Surrogate-model predictions

compound & symmetry & case & functional & result \\
\hline
wurtzite gallium nitride & - & Y$_{\mathrm{Ga}}$-As$_{\mathrm{N}}$ associate & ML-predicted HSE06 hybrid DFT & pairing energy for As$_{\mathrm{N}}^{0}$ + Y$_{\mathrm{Ga}}^{0}$ -> (As$_{\mathrm{N}}$–Y$_{\mathrm{Ga}}$)$^{0}$ (positive if bound) -0.37 eV \\
hexagonal lanthanum oxide & P$\bar{3}$m1 & H$_{\mathrm{i}}$-Cu$_{\mathrm{i}}$ associate & ML-estimated HSE06 hybrid DFT & pairing energy for Cu$_{\mathrm{i}}^{+}$ + H$_{\mathrm{i}}^{-}$ -> (Cu$_{\mathrm{i}}$–H$_{\mathrm{i}}$)$^{0}$ (positive if bound) 0.47 eV \\
hexagonal boron nitride & - & Mg$_{\mathrm{B}}$-C$_{\mathrm{B}}$ associate & ML-predicted HSE06 hybrid DFT & pairing energy for C$_{\mathrm{B}}^{+}$ + Mg$_{\mathrm{B}}^{0}$ -> (C$_{\mathrm{B}}$–Mg$_{\mathrm{B}}$)$^{+}$ (positive if bound) 1.13 eV \\
4H-SiC & P63mc & P on Si's site next to interstitial Na & ML-estimated HSE06 hybrid DFT & pairing energy for P$_{\mathrm{Si}}^{+}$ + Na$_{\mathrm{i}}^{+}$ + 2 e⁻ -> (P$_{\mathrm{Si}}$–Na$_{\mathrm{i}}$)$^{0}$ (positive if bound) 0.29 eV \\
2H-tungsten disulfide & P6$_3$/mmc & Si$_{\mathrm{W}}$-Ga$_{\mathrm{W}}$ associate & ML-HSE06 hybrid DFT & pairing energy for Ga$_{\mathrm{W}}^{-}$ + Si$_{\mathrm{W}}^{0}$ -> (Ga$_{\mathrm{W}}$–Si$_{\mathrm{W}}$)$^{-}$ (positive if bound) 0.25 eV \\
diamond cubic silicon & - & Pd$_{\mathrm{Si}}$-In$_{\mathrm{Si}}$ associate & ML-predicted HSE06 hybrid DFT & pairing energy for In$_{\mathrm{Si}}^{-}$ + Pd$_{\mathrm{Si}}^{+}$ -> (In$_{\mathrm{Si}}$–Pd$_{\mathrm{Si}}$)$^{0}$ (positive if bound) 0.99 eV \\
monoclinic HfO2 & P21/c & As on Hf's site next to Sc on Hf's site & ML-predicted HSE06 hybrid DFT & pairing energy for neutral pair from neutral constituents (positive if bound) 3.31 eV \\
rutile TiO2 & P42/mnm & Ga on O's site next to W on Ti's site & ML-HSE06 hybrid DFT & pairing energy for Ga$_{\mathrm{O}}^{-}$ + W$_{\mathrm{Ti}}^{0}$ -> (Ga$_{\mathrm{O}}$–W$_{\mathrm{Ti}}$)$^{-}$ (positive if bound) 0.7 eV \\
monoclinic ordered Hf$_{0.5}$Zr$_{0.5}$O$_2$ & Pc & Sc$_{\mathrm{Hf}}$-La$_{\mathrm{Zr}}$ associate, long-range-ordered alloy & estimated HSE06 hybrid DFT & pairing energy for neutral pair from neutral constituents (positive if bound) 0.98 eV \\
bixbyite indium oxide & - & O$_{\mathrm{i}}$-Ca$_{\mathrm{In}}$ associate & estimated HSE06 hybrid DFT & pairing energy for Ca$_{\mathrm{In}}^{-}$ + O$_{\mathrm{i}}^{+}$ -> (Ca$_{\mathrm{In}}$–O$_{\mathrm{i}}$)$^{0}$ (positive if bound) 1.09 eV \\
CuAu-I ordered In$_{0.5}$Ga$_{0.5}$As & P$\bar{4}$m2 & N$_{\mathrm{As}}$-Al$_{\mathrm{In}}$ associate, long-range-ordered alloy & surrogate HSE06 hybrid DFT & pairing energy for E$_F$ at midgap (positive if bound) -0.03 eV \\
MgO & Fm-3m & C on O's site next to Sc on Mg's site & ML-predicted HSE06 hybrid DFT & pairing energy for E$_F$ at midgap (positive if bound) 0.8 eV \\